Source of all values: a machine-learned model estimating the named method's output, not calculations or measurements. Some random noise has been added.

The ML-HSE06 value of the association energy (positive = bound) for neutral pair from neutral constituents for Br replacing O complexed with S in an interstitial position in monoclinic HfZrO4 (HZO) (Pc, compositionally ordered alloy) is 2.9 eV.
We report the ML-HSE06 interstitial detachment energy (cost of moving the added interstitial far from the cluster, all species neutral) for the Au_i defect bound to a vacancy decorated with three Sn on adjacent substitutional sites in diamond-cubic Ge (Fd-3m) as 3.6 eV.
Turning to the Rh(111)/CoSi(001) boundary decorated with an amount of O equivalent to 0.53 ML (remark: this method has passed no lab check, and failed one on pairs that react), the ML-r²SCAN+rVV10 relaxed interfacial work of separation amounts to 2.11 J/m2.
The ML-HSE06 prediction for the complex binding energy for neutral pair from neutral constituents (energy released on pairing) of Bi on Ge's site next to Ru on Ge's site in zinc-blende SiGe (F-43m, an ordered alloy) is 1.1 eV.
The solute segregation energy (energy with the dopant at its preferred interface site less that with it in the semiconductor) obtained with ML-r2SCAN for one Zn atom in an interstitial position at the interface of Si(110) with an overlayer of V3Si (A15) (remark: an idealized interface) is about -2.30 eV.
The ML-HSE06 result for the binding energy (positive if they attract) (between neutral defects) of a Pd interstitial defect adjacent to a vanadium interstitial defect in ferroelectric orthorhombic hafnia is about 1.48 eV.
For a complex of substitutional Be on the W site and the C-on-Se substitution at nearest-neighbour separation in WSe2 monolayer, we find the ML-HSE06 pair binding energy (neutral charge states, negative if unbound) to be 1.3 eV.
ML-HSE06 binding energy (positive if they attract) (between neutral defects) for the P$_\text{O}$-N$_\text{O}$ associate in rhombohedral perovskite AlLaO$_{3}$: 1.1 eV.
The ML-r2SCAN number for the segregation energy per dopant atom of a single Pt interstitial where amorphous Nb0.9Ti0.1O2.45 meets SiGe(001) (remark: an idealized interface; a learned potential made the glass) is -1.1 eV.
Our ML-HSE06 estimate of the binding energy (positive if they attract) (between neutral defects) for a lanthanum–oxygen defect pair (La<sub>Zn</sub>–O<sub>i</sub>) in ZnGaInO<sub>4</sub> (P2/m, ordered alloy) is about 2.2 eV.
For the Cu(001)/CoSi(110) junction incorporating Cl at 7.4 atoms per nm² (remark: not checked against measurements), ML-r2SCAN gives the relaxed work of adhesion as 0.2 J/m2.
Result for the complex formed when an interstitial Cu atom joins a dopant-vacancy complex of composition In4V in diamond-cubic Ge (No. 227) (remark: all defects neutral), ML-HSE06 level, interstitial-to-cluster binding energy: 1.48 eV.
For reference, the ML-r²SCAN+rVV10 work of adhesion (energy per area to part the interface into relaxed surfaces, leaving the impurity where the energy is lower) for Sn(100) on B-ended ZrB2(0001) with an amount of O equivalent to 3/4 ML where the two meet (remark: this method has passed no lab check, and failed one on pairs that react) is 1.0 J/m2.
Here the neutral binding energy (referenced to the two isolated neutral defects, positive if pairing is favoured) for a defect pair in MoS2 monolayer with P substituting for S next to the Pd adatom is given by ML-HSE06 as 2.46 eV.
Evaluating the pairing energy (neutral pair from neutral constituents, > 0 is attractive) for the niobium-fluorine pair (Nb_Al–F_i) in corundum (Al2O3) with ML-HSE06 gives 7.15 eV.
If you need the E_bind (neutral defects, positive if bound) for interstitial Na paired with interstitial Cr in zinc blende ZnSe (F-43m), ML-HSE06 gives 0.5 eV.
Method: ML-r2SCAN; property: interfacial segregation energy; structure: Se at a site normally held by Ge at the Ge(001) face beneath a layer of amorphous PrYO3 (remark: an idealized interface; a learned potential made the glass); value: -3.5 eV.
